Estimates for ideal, clean interfaces

[surrogate r2SCAN+rVV10] V3S (101) (I-42m)/SiO2 (10-10) (P3_221) (remark: this method failed a lab check: work of separation): work of interfacial separation = 2.89 J/m^2
[surrogate r2SCAN+rVV10] HfH2 (101) (I4/mmm)/Ba3SiO5 (110) (I4/mcm) (remark: this method failed a lab check: work of separation): work of interfacial separation = 1.41 J/m^2
[surrogate r2SCAN+rVV10] AgI (110) (F-43m)/LiC (101) (Immm): work of interfacial separation = 0.35 J/m^2
[surrogate r2SCAN+rVV10] Cc Cu2GeSe3(010) on Fm-3m Mg2Si(110): work of interfacial separation = 1.29 J/m^2
[surrogate r2SCAN+rVV10] P4/mbm Ta3B2(111) on P42/mmc PtS(101) (remark: this method failed a lab check: work of separation): work of interfacial separation = 3.36 J/m^2
[surrogate r2SCAN+rVV10] Sb2Te (0001) (P-3m1)/NbIr (100) (P4/mmm): work of interfacial separation = 2.38 J/m^2
[surrogate r2SCAN+rVV10] V (111) (Im-3m)/Ag2BaSnSe4 (010) (I222) (remark: this method failed a lab check: work of separation): work of interfacial separation = 2.84 J/m^2
[surrogate r2SCAN+rVV10] Fm-3m Rh(111) on F-43m YNiBi(100) (remark: this method failed a lab check: work of separation): work of interfacial separation = 2.96 J/m^2
[surrogate r2SCAN+rVV10] Hf(0001) on ZnGa2O4(001) (spinel structure) (remark: this method failed a lab check: a work of adhesion's change between two substrates): work of separation (WoS) = 3.17 J/m^2
[surrogate r2SCAN+rVV10] LaRu2 (111) (Fd-3m)/SrF2 (111) (Fm-3m) (remark: this method failed a lab check: work of separation): work of interfacial separation = 0.6 J/m^2
[surrogate r2SCAN+rVV10] Pt2Si (100) (I4/mmm)/AgInS2 (110) (I-42d) (remark: this method failed a lab check: work of separation): work of interfacial separation = 1.27 J/m^2
[surrogate r2SCAN+rVV10] R-3m B6O(10-11) on P-3c1 Mg4Nb2O9(0001): work of interfacial separation = 2.32 J/m^2
[surrogate r2SCAN+rVV10] AuSn4 (010) (Ccce)/Nb2GaC (0001) (P6_3/mmc): work of interfacial separation = 3.29 J/m^2
[surrogate r2SCAN+rVV10] W2B (211) (I4/mcm)/ThN (100) (Fm-3m): work of interfacial separation = 2.89 J/m^2
[surrogate r2SCAN+rVV10] Nb (100) (Im-3m)/As2Te3 (100) (C2/m) (remark: this method failed a lab check: work of separation): work of interfacial separation = 3.59 J/m^2
[surrogate r2SCAN+rVV10] Fm-3m RbBr(110) on P63/mmc BaAgSb(10-10): work of interfacial separation = 0.41 J/m^2
[surrogate r2SCAN+rVV10] F-43m ZnS(100) on Pm-3m Rb3AuO(110): work of interfacial separation = 0.83 J/m^2
[surrogate r2SCAN+rVV10] P21/m Ir4Si5(001) on P63/mmc WSe2(0001) (remark: this method failed a lab check: work of separation): work of interfacial separation = 0.53 J/m^2
[surrogate r2SCAN+rVV10] MgTe (11-20) (P6_3mc)/Cs2S3 (010) (Cmc2_1): work of interfacial separation = 0.41 J/m^2
[surrogate r2SCAN+rVV10] Ga2AsP (100) (P-4m2) [zincblende (110)]/SiGe (110) (F-43m): work of interfacial separation = 2.58 J/m^2
[surrogate r2SCAN+rVV10] Ca (111) (Fm-3m)/ZrCl2 (0001) (R3m) (remark: this method failed a lab check: work of separation): work of interfacial separation = 0.33 J/m^2
[surrogate r2SCAN+rVV10] NdRhO3 (100) (Pnma)/Cu3NbS4 (110) (P-43m): work of interfacial separation = 1.42 J/m^2
[surrogate r2SCAN+rVV10] Co2MnSi (110) (Fm-3m)/Bi2O2Se (112) (I4/mmm) (remark: this method failed a lab check: work of separation): work of interfacial separation = 1.38 J/m^2
[surrogate r2SCAN+rVV10] P-3m1 Ni2In3(0001) on Pnma SnS(100) (remark: this method failed a lab check: work of separation): work of interfacial separation = 0.73 J/m^2